Li2LuWO6 [No. 1] by ML-r2SCAN+U -> hole effective mass 5.6 m_e
monoclinic HgCdO2 (11-1) on a cubic Ge (111) substrate by ML-r2SCAN+rVV10 with HSE06 band edges -> valence band offset (HgCdO2 relative to Ge) -1.68 eV
FeSc3O6 [No. 31] by ML-r2SCAN+U -> predicted band gap 2.85 eV
RaSrF4 [No. 36], Cl-for-F substitution by ML-r2SCAN with HSE06 band edges (remark: further charges may be stable) -> trap level Et − Ev (+1/0) 1.71 eV